## Sc4GeSe7 [P-3m1], neutral Se vacancy
ML-r²SCAN+D4 results
change of the net moment by a vacancy: 0.001 μB

## ZrCr2 [No. 227], neutral Cr vacancy
ML-r2SCAN results
change of the net moment by a vacancy: 2.109 μB

## Ba13Nd3Al8Nb8O48 [No. 216], neutral O vacancy
ML-r²SCAN+U results
remark: 4f moments left out
change of the net moment by a vacancy: 0.029 μB

## Ca6Sn2O [No. 225], neutral Ca vacancy
ML-r2SCAN results
change of the net moment by a vacancy: 0.006 μB